At the ML-r²SCAN level, Ca2Ta6Ga5SiRh3 in P2/m (remark: probably metallic, and in good metals electrons carry most of the heat) shows a minimum lattice thermal conductivity of 0.803 W/(m K).